1. La4Gd12Al16O47 in Pm: ML-HSE06 predicted energy band gap 2.42 eV
2. Zn2OS(102) surface in I-42d, from the bulk band edges: ML-r2SCAN ionisation energy 6.27 eV
3. TbBi2O4Br in P4/mmm, Si atom occupying a Bi lattice site: ML-HSE06 (remark: further charges may be stable; 4f levels left out) (1+/0) level relative to the valence band maximum 2.15 eV
4. Sc3AuCN in P-3m1: ML-r2SCAN Drude plasma frequency 2.80 eV
5. non-crystalline La19.4Si13.8Bi4.1O62.8: ML-r2SCAN+rVV10 (remark: a learned potential made the glass) formation energy E_f -3.28 eV atom⁻¹
6. In0.3125Ga0.6875As0.75Sb0.25/In0.875Al0.125As0.1875P0.8125 on CdS0.75Te0.25(110): ML-HSE06 + SOC (remark: this method failed a lab check) valence-band edge of the first layer above that of the second layer 0.63 eV
7. Rb3Ba5Ni4Ir4O24 in P-6m2, neutral Ba vacancy, Ba-rich chemical potentials: ML-r2SCAN E_form 8.68 eV
8. Si (111) covered by YIn3, with Ca segregated at the interface: ML-r2SCAN with HSE06 band edges (remark: this method failed a lab check) Schottky barrier Φn 0.37 eV
9. junction between LaSc0.75In0.25O3 and LaAlO3, (001) orientation, at the in-plane lattice constant of SrZr0.25Hf0.75O3: an ML model of a dielectric-dependent hybrid + SOC (remark: this method failed a lab check) conduction-band edge of the second layer above that of the first layer -1.14 eV
10. ordered Ba1.5Sr1.5SnO(110) surface in Pmn21, from the bulk band edges: ML-HSE06 ionisation energy 1.94 eV
11. BaCu2Ir9 in I41/amd: ML-r2SCAN bulk modulus B 231 GPa
12. junction between Ba0.5Pb0.5HfO3 and KTaO3, (001) orientation, at the in-plane lattice constant of LaLuO3: an ML model of a dielectric-dependent hybrid + SOC (remark: this method failed a lab check) valence-band edge of the first layer above that of the second layer 0.33 eV